Surrogate-model predictions

[estimated DFT (r2SCAN)] rocksalt MgO, diffusion of interstitial cobalt, charge state +2: migration barrier = 0.56 eV
[estimated hybrid DFT (HSE06)] HfSiO4 (I41/amd), Al on Hf's site next to Mg on Si's site (remark: shallow levels aren't counted): trap depth E_c − E_t (2+/1+) = 7.16 eV
[estimated hybrid DFT (HSE06)] monoclinic HfO2 (P21/c), nearest-neighbor C_O–Fe_Hf pair (remark: shallow levels aren't counted): trap level E_t − E_v (3−/4−) = 4.39 eV
[estimated hybrid DFT (HSE06)] zincblende GeSi (F-43m), fluorine at an interstitial site neighboring vanadium at an interstitial site, an ordered alloy: binding energy for F_i (q = -1) + vanadium_i (q = +2) -> (F_i-vanadium_i) (q = +1) (energy released on pairing) = 1.06 eV
[estimated hybrid DFT (HSE06)] rhombohedral AlLaO3, nearest-neighbor Se_O–Be_i pair: binding energy for Se_O (q = 0) + Be_i (q = +2) -> (Se_O-Be_i) (q = +2) (energy released on pairing) = 0.27 eV
[surrogate DFT (r2SCAN)] zincblende SeZn, diffusion of interstitial arsenic, charge state +1: migration barrier = 0.59 eV
[ML-DFT (r2SCAN)] BeO (P63mc), Au migration by the interstitial mechanism, wurtzite, charge +1: migration barrier = 0.71 eV
[ML-hybrid DFT (HSE06)] monoclinic Ga2O3, nearest-neighbor Ti_Ga–Y_Ga pair: binding energy for neutral pair from neutral constituents (energy released on pairing) = 0.04 eV